Rough figures, taken from calculations and perturbed at random

Within approximate HSE06 hybrid DFT, F on C's site next to N on C's site in 4H-SiC (P63mc) (remark: F_C–N_C(+4) may not be converged) is found to have a charge-state transition level (+4/+2) referenced to the VBM of 0.87 eV.

The Nb_Ti-F_O complex in rutile (TiO2) was studied in approximate HSE06 hybrid DFT (remark: sensitive to the host's soft mode), where its charge-state transition level (+2/+1) referenced to the VBM equals 3.01 eV.

Within approximate HSE06 hybrid DFT, the Ge_Ga-C_N complex in GaN is found to have a charge-state transition level (+1/0) referenced to the VBM of 0.01 eV.

The N_O-Al_Zr complex in monoclinic ZrO2 was studied in approximate HSE06 hybrid DFT, where its charge-state transition level (+3/+2) referenced to the VBM equals 1.69 eV.

The O_i-Sn_In complex in bixbyite In2O3 was studied in approximate HSE06 hybrid DFT, where its charge-state transition level (+2/+1) referenced to the VBM equals 0.39 eV.